ML estimates for known or invented materials:

With ML-r2SCAN+rVV10, we obtain for Ag3Sb3S2F19 (Pm, #6) a hole mass of 8.4 m_e.
With ML-r2SCAN+rVV10, we obtain for CeBaNa2Br8 (P2/m, #10) a hole mass of 3.8 m_e.
Calculations on Ge7TiO16 (P-1) with ML-DFT (r2SCAN) yield a hole mass of 1.88 m_e.
With ML-r2SCAN+rVV10, we obtain for Si8Br8F6N2O4S2 (Cc, #9) a hole mass of 8.3 m_e.